# Surrogate-model predictions (not first-principles results)

ML-r2SCAN run on Ge3N4 in C2/m finished: incompressibility = 154 GPa